Surrogate-model predictions for real and hypothetical materials:

crystal; symmetry; case; method; ionization potential [eV]
Cs₂BaHgSiTe₅; Pnma; (001)-oriented surface; ML-r²SCAN; 3.96